Machine-learning estimates.

a-Si24.6Al10.8Sc1.9O52.1N10.7
functional: ML-HSE06
remark: a learned potential made the glass
predicted bandgap energy with band tails included: 4.67 eV

YScO3 (Pnma)
functional: ML-HSE06
high-frequency dielectric constant ε_∞: 4.04

Nb (110) contact to MoTe2 monolayer
functional: ML-r2SCAN+rVV10
W_ad (unrelaxed): 1.54 J/m2

Ge2BCoO5 (P21/c)
functional: ML-r2SCAN+U
valence-band hole effective mass: 4.5 m₀

Dy2MgB2Te4S2 (P2_1/c)
functional: ML-r²SCAN
remark: 4f levels left out
predicted band-gap energy: 1.34 eV

Na2ZnSiSe4 (I-42m)
functional: ML-r²SCAN
r2SCAN-calculated ε_inf: 5.37

MnTa3N2 (P21)
functional: ML-r²SCAN
bulk modulus B_0: 256 GPa

a-Bi24.9Mg10.1Pb8.8O56.2
functional: ML-r2SCAN+rVV10
remark: a learned potential made the glass
formation energy: -1.55 eV atom⁻¹

NH4In8(PH4)I10 (P-4)
functional: ML-TASK
predicted band-gap energy: 2.35 eV

MgCdTeSe (R3m), Cl_Se center, at the allowed chemical potentials that minimize its formation energy
functional: ML-r2SCAN+rVV10 with HSE06 band edges
remark: further charges may be stable
defect formation energy with E_F halfway between the VBM and CBM: 0.75 eV

MgCuSn2As4 (I-4), (103) surface
functional: ML-r2SCAN+rVV10
E_surf: 0.77 J/m2

V18PdRu3Pt2 (Pm-3)
functional: ML-PBEsol
predicted band-gap energy: 0.00 eV

Zn0.9375Mg0.0625Se/GaAs0.75Sb0.25 on GaAs(001)
functional: ML-HSE06 + spin-orbit coupling
remark: this method failed a lab check
barrier height for holes going from Zn0.9375Mg0.0625Se to GaAs0.75Sb0.25: -1.35 eV

Co (Im-3m), dilute solid solution of palladium
functional: ML-r²SCAN
solution energy relative to the elemental solute: 0.57 eV

K3Ta4Ti7Al3Se6O48 (P-3)
functional: ML-r2SCANh
predicted band-gap energy: 3.92 eV

Ba7CaPd2O12 (R32)
functional: ML-r²SCAN
low-frequency dielectric constant: 17.0

URh2Si2 (103) surface (I4/mmm)
functional: ML-r²SCAN
work function: 3.99 eV

InP0.0625As0.9375/In0.75Al0.25P0.75Sb0.25 heterojunction on a (001) InAs substrate
functional: ML-HSE06 + spin-orbit coupling
remark: this method failed a lab check
barrier height for electrons going from InAs0.9375P0.0625 to In0.75Al0.25P0.75Sb0.25: 0.66 eV

TaAl14Sb3Os8 (P2_1)
functional: ML-r²SCAN
m_e*: 1.18 m₀

SrCdGeS4 (Pm)
functional: ML-HSE06
predicted band-gap energy: 3.26 eV

HgHf2SnS6 (Pmn2_1)
functional: ML-HSEsol
low-frequency dielectric constant: 29.8

Mo2Cr3B2 (C2/m)
functional: ML-r²SCAN
predicted band-gap energy: 0.00 eV

LaYTeO6 (10-10) surface (P-31c), from the bulk band edges
functional: ML-r²SCAN
ionization potential: 5.96 eV

iron-tantalum-zirconium-phosphorus metallic glass (79 at.% Fe, 7 at.% Ta, 6 at.% Zr and 8 at.% P)
functional: ML-r²SCAN
remark: a learned potential made the glass; the modulus is about 15% above a fully relaxed glass's
elastic modulus: 140 GPa

a-Zr27.4Al10.1O47.5N15
functional: ML-r2SCAN with HSE06's shift
remark: a learned potential made the glass; this method failed a lab check
predicted optical gap E_opt from Tauc extrapolation: 3.69 eV

In0.5625Al0.4375As/Hg0.5Cd0.5S on InP(001)
functional: ML-HSE06 + spin-orbit coupling
remark: this method failed a lab check
barrier height for electrons going from In0.5625Al0.4375As to Hg0.5Cd0.5S: -0.85 eV

cubic Li2Se (110) covered by hexagonal PdTe (0001)
functional: ML-r2SCAN+rVV10 with HSE06 band edges
remark: this method failed a lab check
n-type Schottky barrier height: 2.05 eV

Cs4CaCd3Cl12 (Im-3m)
functional: ML-r2SCAN+rVV10
valence-band hole effective mass: 1.25 m₀

In0.5625Ga0.4375P0.375Sb0.625/AlSb heterojunction on a (001) InAs0.5625P0.4375 substrate
functional: ML-HSE06 + spin-orbit coupling
remark: this method failed a lab check
barrier height for holes going from In0.5625Ga0.4375P0.375Sb0.625 to AlSb: 0.17 eV

bilayer SnSb2Te4
functional: ML-r2SCAN+rVV10
remark: this method failed a lab check
work of adhesion (W_ad): 0.326 J/m2

AgCrS2 (P3m1), V_Ag center
functional: ML-HSE06
remark: further charges may be stable
transition level ε(0/-1) measured from the VBM: 0.08 eV

K2U2O7 (010) surface (C2/m), from the bulk band edges
functional: ML-r²SCAN
ionization potential: 4.77 eV